Surrogate-model predictions

The nitrogen-lanthanum pair (N(i)–La(Hf)) in monoclinic hafnia was studied in ML-estimated HSE06 (remark: shallow levels aren't counted), where its (+1/+2) thermodynamic transition level above the valence band edge equals 1.24 eV.

The phosphorus-lithium pair (PAl–LiAl) in alpha-aluminum oxide (space group R-3c) was studied in ML-HSE06 (remark: shallow levels aren't counted), where its (0/+1) thermodynamic transition level above the valence band edge equals 0.78 eV.